Properties predicted by machine learning

Ta3 Zn1 (space group P4/nmm, no. 129)
functional: ML-r²SCAN
E_form: 0.00 eV/atom

Ba1 Cd1 Ge1 S4 (space group Ama2, no. 40)
functional: ML-r²SCAN+rVV10
E_form: -1.20 eV/atom

NbVTe4 (space group Cmm2)
functional: ML-r²SCAN+rVV10
E_form: -0.47 eV/atom

AgYHfTiO6 (space group R3)
functional: ML-r²SCAN
E_form: -3.09 eV/atom